These calculated values have been blurred a little, so none is exact

We ran approximate HSE06 on substitutional aluminum on the hafnium site adjacent to substitutional nitrogen on the oxygen site (Al_Hf–N_O) in HfO2 (#29) and found that its association energy (Al_Hf^0 + N_O^3+ → (Al_Hf–N_O)^3+, energy released on pairing) is 3.22 eV.